Estimates for ideal, clean interfaces

crystal	functional	remark	ideal work of separation [J/m2]
MgAu (110) [Pm-3m] on zinc antimonate (100) [P42/mnm]	ML-estimated r2SCAN+rVV10	this method failed a lab check: work of separation	2.21
KPrO2 (10-14) [R-3m] on copper tungsten sulfide (001) [I-42m]	ML-estimated r2SCAN+rVV10	-	0.54
Hf(0001) on TaB(111) (CrB structure)	ML-estimated r2SCAN+rVV10	this method has passed no lab check, and failed one on pairs that react	4.88
palladium diantimonide (111) [Pa-3] on niobium disilicide (0001) [P6222]	ML-estimated r2SCAN+rVV10	-	2.88
R-3m KNdS2(10-14) on Fm-3m CeO2(110)	ML-estimated r2SCAN+rVV10	-	0.84
yttrium dodecaboride (100) [Fm-3m] on Sr4P2O (001) [I4/mmm]	ML-estimated r2SCAN+rVV10	this method failed a lab check: work of separation	1.23
Fm-3m RbH(110) on Fm-3m LiI(111)	ML-estimated r2SCAN+rVV10	-	0.53
Pna21 MgGeN2(010) on P-4m2 Ga2AsP(100) [zincblende (110)]	ML-estimated r2SCAN+rVV10	-	1.48